Estimated by a model fitted to DFT

{"formula": "cubic YNiBi(100)/cubic ZnSe2(100) interface", "xc": "surrogate r2SCAN+rVV10", "work of separation W_sep [J/m^2]": 2}
{"formula": "hexagonal Ru(0001)/hexagonal MnTe(0001) interface", "xc": "surrogate r2SCAN+rVV10", "remark": "this method failed a lab check: work of separation", "work of separation W_sep [J/m^2]": 1.9}
{"formula": "rhombohedral HgIn(10-14)/hexagonal MoTe2(0001) interface", "xc": "surrogate r2SCAN+rVV10", "remark": "this method failed a lab check: work of separation", "work of separation W_sep [J/m^2]": 0.5}
{"formula": "C2/m CuAl(001) on Pm-3m NbO(100)", "xc": "surrogate r2SCAN+rVV10", "work of separation W_sep [J/m^2]": 2.9}
{"formula": "hexagonal AuSn(0001)/hexagonal Be(10-11) interface", "xc": "surrogate r2SCAN+rVV10", "work of separation W_sep [J/m^2]": 2.6}
{"formula": "cubic Fe(110)/antifluorite Rh2P(111) interface", "xc": "surrogate r2SCAN+rVV10", "work of separation W_sep [J/m^2]": 3.3}
{"formula": "P63/mmc Zr(0001) on P63/mcm Hf5Si3(0001)", "xc": "surrogate r2SCAN+rVV10", "work of separation W_sep [J/m^2]": 3.6}
{"formula": "CrSi2-type NbGe2(0001)/monoclinic LuTaO4(010) interface", "xc": "surrogate r2SCAN+rVV10", "remark": "this method failed a lab check: work of separation", "work of separation W_sep [J/m^2]": 0.8}
{"formula": "scheelite-type CaWO4(001)/orthorhombic LiC(101) interface", "xc": "surrogate r2SCAN+rVV10", "work of separation W_sep [J/m^2]": 0.6}
{"formula": "cubic NiAl(110)/CrVO4-type InVO4(010) interface", "xc": "surrogate r2SCAN+rVV10", "remark": "this method failed a lab check: work of separation", "work of separation W_sep [J/m^2]": 1.4}
{"formula": "CuPd(110) deposited on KBr(110) (rock salt structure)", "xc": "surrogate r2SCAN+rVV10", "remark": "this method failed a lab check: a work of adhesion's change between two substrates", "work of separation W_sep [J/m^2]": 0.6}
{"formula": "Fm-3m GdSb(100) on P63/mmc Os(10-10)", "xc": "surrogate r2SCAN+rVV10", "work of separation W_sep [J/m^2]": 3.2}
{"formula": "full-Heusler Co2FeAl(111)/α-Ti3AlC2(0001) interface", "xc": "surrogate r2SCAN+rVV10", "work of separation W_sep [J/m^2]": 4.6}
{"formula": "cubic CoSi(100)/hexagonal Zn(0001) interface", "xc": "surrogate r2SCAN+rVV10", "work of separation W_sep [J/m^2]": 2.2}
{"formula": "monoclinic PbTi3O7(001)/orthorhombic MoO3(100) interface", "xc": "surrogate r2SCAN+rVV10", "work of separation W_sep [J/m^2]": 0.2}
{"formula": "Fm-3m Pt(111) on Pm-3m LaPd3(100)", "xc": "surrogate r2SCAN+rVV10", "work of separation W_sep [J/m^2]": 3.8}